Estimates for ideal, clean interfaces

cubic LaNi2(110)/cubic HoTl(100) stack / ML-r2SCAN+rVV10 / work of separation: 2.87 J m⁻²
Fm-3m TiN(100) on P63/mmc Ru(0001) / ML-r2SCAN+rVV10 / work of separation: 2.77 J m⁻²
hexagonal TiB2(0001)/bcc Mo(100) stack / ML-r2SCAN+rVV10 / work of separation: 5.53 J m⁻²
tetragonal Mo2B(001)/cubic Laves phase HfMo2(100) stack / ML-r2SCAN+rVV10 / work of separation: 5.66 J m⁻²
Im-3m Mo(100) on P63mc ZnS(10-10) [4H polytype] / ML-r2SCAN+rVV10 (remark: this method failed a lab check: work of separation) / work of separation: 2.21 J m⁻²
hexagonal Hf2S(10-10)/tetragonal NbAs(101) stack / ML-r2SCAN+rVV10 / work of separation: 3.21 J m⁻²
Cu3Au(111) in contact with PbO(001) (litharge type) / ML-r2SCAN+rVV10 (remark: this method failed a lab check: a work of adhesion's change between two substrates) / work of separation: 0.87 J m⁻²
Pm-3m MgAg(100) on C2/m Pt3Si(11-1) / ML-r2SCAN+rVV10 / work of separation: 3.02 J m⁻²
cubic TiRu(100)/hexagonal Nb3Te4(10-10) stack / ML-r2SCAN+rVV10 / work of separation: 2.36 J m⁻²
tetragonal WSi2(001)/orthorhombic Hf3AlN(001) stack / ML-r2SCAN+rVV10 / work of separation: 3.65 J m⁻²
cubic AlAs(110)/trigonal MgO2H2(0001) stack / ML-r2SCAN+rVV10 / work of separation: 0.29 J m⁻²
monoclinic Ni3Sn4(001)/hexagonal Re(0001) stack / ML-r2SCAN+rVV10 / work of separation: 3.26 J m⁻²